## Cr5 N7 Ni3 (I4_1/amd, #141), (110) facet
ML-DFT-r2SCAN results
workfunction: 4.27 eV

## Al2 Sc1 Ta1 (P4/mmm, #123), (102) facet
ML-DFT-r2SCAN results
workfunction: 4.13 eV